Values estimated by a neural network for materials that may not exist.

formula; space group; functional; estimated electronic band gap [eV]
Co5Ir3; P4/nmm; ML-r²SCAN; 0.00
K₅AuO₂Br₂; No. 55; ML-r²SCAN+rVV10; 2.43
Sn₄CrSe₇; No. 47; ML-r²SCAN+rVV10; 0.00
V₅GaAl₂; No. 139; ML-r²SCAN; 0.00
BaSrSi₈Pd; No. 123; ML-r²SCAN; 0.00
Bi₃SrGe₅MoO₁₈; No. 1; ML-r²SCANh; 2.33
SrMgSn2; P4/nmm; ML-rev-vdW-DF2; 0.00
CaThNb₂O₈; No. 82; ML-r²SCAN+U; 4.51